# Surrogate-model predictions for possibly hypothetical materials (not first-principles results)

Fm-3m PtIn2(111)/P6/mmm ZrB2(10-11) interface; ML-r2SCAN+rVV10 (remark: this method failed a lab check); work per unit area to separate the interface into two free surfaces 2.1 J/m^2
Al0.625Ga0.375N/In0.3125Al0.5625Ga0.125N on GaN(0001); ML-HSE06 + spin-orbit coupling (remark: this method failed a lab check); conduction band offset E_c(In0.3125Al0.5625Ga0.125N) − E_c(Al0.625Ga0.375N) -1.1 eV
scandium hafnium nitride Sc7Hf4N12 [P-1, #2], (21-3) facet; ML-r²SCAN; workfunction 2.6 eV
P4/nmm LaOCl(001) on Fm-3m Xe(111); ML-r2SCAN+rVV10 with HSE06 band edges; valence band offset E_v(LaOCl) − E_v(Xe) 0.1 eV
amorphous Zr41Hf30Al29 oxide; ML-r2SCAN+rVV10 (remark: a learned potential made the glass); energy of formation from the elements -3.6 eV atom⁻¹
BiOCl monolayer in contact with In(101); ML-r2SCAN+rVV10 with HSE06 band edges (remark: this method failed a lab check); barrier height Φ_Bn -0.3 eV
CaMgZn10 intermetallic [Pmmm, #47], (112) facet; ML-BEEF-vdW, on RPBE's structures; BEEF-vdW hydrogen adsorption energy E_ads 0.0 eV
(110)-oriented TlEuPS4 surface [Cmm2, #35], from the bulk band edges; ML-r2SCAN+rVV10; VBM depth below vacuum 3.9 eV
nickel tin telluride Ni3Sn3Te8 [Fddd, #70], (110) facet; ML-r2SCAN+D4; workfunction 4.8 eV
amorphous La79S21 oxide; an ML model of a learned potential; mass density 5.6 g/cm3
(111)-oriented PoO2 surface [Pbca, #61]; ML-r2SCAN+rVV10; VBM depth below vacuum 5.8 eV
BeInAsSe [R3m, #160], substitutional Li impurity at the Be site; an ML model of the study of a defect (r2SCAN+rVV10, against HSE06's band edges, with one trapped carrier's self-interaction removed) (remark: further charges may be stable); defect formation energy at mid-gap under the most favorable growth conditions -0.1 eV
K3RbMn3Tl4CdBr16 [P21/m, #11]; ML-r2SCAN+rVV10; electron effective mass 1.4 m_0
Cu2CdGeTe4 [I-42m, #121], diffusion of interstitial Cu, ion charge: 1, path: the easiest; ML-r2SCAN+rVV10 on a learned potential's paths; migration energy ΔE_m 0.2 eV
Hf2Ge3C4 [C2/m, #12], neutral vacant C site, C-rich; ML-r²SCAN; formation energy E_f 0.4 eV
titanium tin oxide TiSnO4 [I41md, #109], substitutional Al impurity at the Sn site; ML-r2SCAN with HSE06 band edges (remark: further charges may be stable); trap level E_t − E_v (0/-1) 0.6 eV